Compound	Functional	Valence offset (film less substrate) [eV]
MgTe(10-10) with a CdZnTe$_2$(100) [zincblende (110)] overlayer	ML-r²SCAN+rVV10 with HSE06 band edges	0.62
Sr$_4$P$_2$O(101) with a KLaTe$_2$(10-11) overlayer	ML-r²SCAN+rVV10 with HSE06 band edges	-0.83